ML-r²SCAN predicts that FePd(100) (Pm-3m, cubic) has a work function of 4.4 eV.

ML-r2SCAN+rVV10 predicts that Ca(001) on BaWO4(101) (remark: this method failed a lab check) has an ideal work of separation (W_sep) of 0.7 J/m2.

ML-HSE06 + spin-orbit coupling predicts that InSb0.625P0.375/Ga0.125In0.875Sb on In0.8125Ga0.1875Sb(001) (remark: this method failed a lab check) has a conduction band discontinuity ΔEc (positive if higher in In0.875Ga0.125Sb) of 0.2 eV.

ML-r²SCAN predicts that N2Nb3Sc(20-1) (C2/m, monoclinic) has an E_surf of 2.2 J/m2.

ML-r2SCAN+rVV10 predicts that a stack of two LuAsSe4 monolayers (remark: this method failed a lab check) has an interfacial work of separation of 0.27 J/m2.

ML-r²SCAN gives amorphous Sc51Mg27Co15Ge7 oxide (remark: a learned potential made the glass) a dielectric constant κ (static) of 16.

ML-r2SCAN+rVV10 predicts that Pt3Sn(111) on baddeleyite-structured HfO2(−111) (remark: this method failed a lab check) has an ideal work of separation (W_sep) of 1.1 J/m2.

ML-HSE predicts that Dy on Cd's site in MgCdSi2P4 (I-4) (remark: further charges may be stable; 4f levels left out) has a charge-state transition level (+/0) referenced to the VBM of 2.0 eV.

ML-r2SCAN+rVV10 gives S3TeZr2(132) (C2/m, monoclinic) (from the bulk band edges) an ionization energy of 5.6 eV.

ML-r²SCAN gives Al2BeIn2O8Zn (Imma, orthorhombic) (at 300 kelvin) a κL (isotopically pure) of 11 W/(m·K).

ML-HSE gives C10H12Br4CoN2 (P-1) an estimated VBM–CBM gap of 3.6 eV.

ML-r2SCAN+rVV10 predicts that Hf24.6Ta5.6Al2.6O67.2 glass (remark: a learned potential made the glass) has a density of 8.9 g/cm3.

ML-r²SCAN gives KSe2V (R-3m, rhombohedral) (remark: without LO-TO splitting) a top zone-centre optical mode of 257 cm⁻¹.

ML-r²SCAN predicts that the (10-10) surface of SrGaSn5 (P3m1) has a ΔE_OOH* (r2SCAN) of 2.7 eV.

ML-r²SCAN gives CdCu2Ge3Rb6S12 (Cm, monoclinic) an incompressibility of 21 GPa.

ML-r2SCAN+rVV10 predicts that Pa-3 MgSe2(100) on Fm-3m Cu(100) (remark: this method failed a lab check) has a separation work of 1.6 J/m2.

ML-r2SCAN+rVV10 gives Al23Zn21.2O55.8 glass (remark: a learned potential made the glass) a modulus of elasticity of 114 GPa.

ML-HSE predicts that GdNbO4 (P-31c) has an estimated VBM–CBM gap of 5.5 eV.

ML-r2SCAN+U gives Mn2Cr3O12 (P21/c) an estimated VBM–CBM gap of 1.3 eV.

ML-r2SCAN+rVV10 predicts that the VN(100)/1L GeS junction has an unrelaxed work of separation W_sep of 0.8 J/m2.

ML-HSE06 on a learned potential's paths gives lead vacancy hopping in orthorhombic perovskite O3PbZr (Pbam, orthorhombic) (ion charge: 2, path: the easiest) a migration barrier of 2.8 eV.

ML-r2SCAN+rVV10 gives Au3Ba2Bi4Mg (P-4m2, tetragonal) a modulus of rigidity of 18 GPa.

ML-HSE predicts that Be6PoTe7Zn2 (Cm, monoclinic) has a clamped-ion dielectric permittivity ε(∞) of 7.2.

ML-r²SCAN gives HfO16Si2ThTi4(11-2) (P2, monoclinic) an E_surf of 1.2 J/m2.

ML-r2SCAN+rVV10 with HSE06 band edges predicts that monolayer PtS2 on Nb(110) (remark: this method failed a lab check) has a φBn of 1.9 eV.

ML-r2SCAN on a learned potential's paths predicts that iron interstitial migration in Fe7Ir (Fm-3m, cubic) (path: the easiest) has a migration barrier of 0.3 eV.

ML-r2SCAN with HSE06's shift gives SiTeSe glass (atomic ratio Si:Te:Se = 60:13:27) (remark: a learned potential made the glass; this method failed a lab check) an estimated optical band gap (Tauc) of 1.4 eV.

ML-r2SCAN+rVV10 with HSE06 band edges gives Pt(111) on LiTaO3(10−10) a φBn of 2.3 eV.

ML-r²SCAN predicts that YC2/InAlAs2(110) has an interfacial energy γ of -0.1 J/m2.

ML-r2SCAN+rVV10 with HSE06 band edges predicts that Ru(10-10) on a Zn2SiO4(21-31) substrate (remark: this method failed a lab check) has a φBn of 1.6 eV.

ML-r²SCAN gives amorphous Si79Y15Ta6 oxide (remark: a learned potential made the glass) a per-atom formation energy of -3.0 eV atom⁻¹.

ML-r²SCAN predicts that beryllium in rhodium at 400 K has a ΔG_seg at grain boundaries of -0.6 eV.